ML estimates:

Within ML-r²SCAN, La3(TeO6)(AlO3) (P6_3) is found to have a constant-volume specific heat capacity at 298 K of 0.377 J/(g K).
Cs3SbCe2Se6 (C2/m) was studied in ML-r2SCAN + spin-orbit coupling, where its spin-splitting coefficient α for conduction electrons equals 0.0000 eV Å.